Estimates for ideal, clean interfaces

Cmcm tantalum monoboride (010) on a Pca2_1 zirconia(100) substrate; ML-predicted r²SCAN+rVV10 (remark: this method failed a lab check: work of separation); work of interfacial separation 2.95 J/m^2
silicon nitride (0001) (β-silicon nitride type)/silver(001) interface; ML-predicted r²SCAN+rVV10 (remark: this method failed its lab check); work of separation (WoS) 1.08 J/m^2
Cmc21 WP2(010) on Pnma PbCl2(100); ML-predicted r²SCAN+rVV10 (remark: this method failed a lab check: work of separation); work of interfacial separation 0.38 J/m^2
P4_2/mnm manganese(II) fluoride (100) on a Pnnm ruthenium diarsenide (010) substrate; ML-predicted r²SCAN+rVV10; work of interfacial separation 0.51 J/m^2
Fm-3m platinum(100) on an I4/mmm tungsten disilicide (110) substrate; ML-predicted r²SCAN+rVV10; work of interfacial separation 4.99 J/m^2
P4/mmm CuAu(101) on P42/mnm ZnF2(110); ML-predicted r²SCAN+rVV10 (remark: this method failed a lab check: work of separation); work of interfacial separation 0.63 J/m^2
Pm-3m Ti3AlN(100) on an I4/mmm molybdenum disilicide (001) substrate; ML-predicted r²SCAN+rVV10; work of interfacial separation 3.18 J/m^2
R-3m KErS2(0001) on a P-3m1 samarium oxysulfide (0001) substrate; ML-predicted r²SCAN+rVV10; work of interfacial separation 0.26 J/m^2
P6_3/mmc tantalum disulfide (0001) on a P4_2/mnm ruthenium dioxide (101) substrate; ML-predicted r²SCAN+rVV10; work of interfacial separation 0.44 J/m^2
Fd-3m ScNi2(100) on a C2/c zinc metasilicate (110) substrate; ML-predicted r²SCAN+rVV10 (remark: this method failed a lab check: work of separation); work of interfacial separation 2.48 J/m^2
Pb(111) on IrO2(100) (rutile structure); ML-predicted r²SCAN+rVV10 (remark: this method has passed no lab check, and failed one on pairs that react); work of separation (WoS) 1.81 J/m^2
Pm-3m NbIr3(111) on a C2/m niobium ditelluride (20-1) substrate; ML-predicted r²SCAN+rVV10; work of interfacial separation 1.89 J/m^2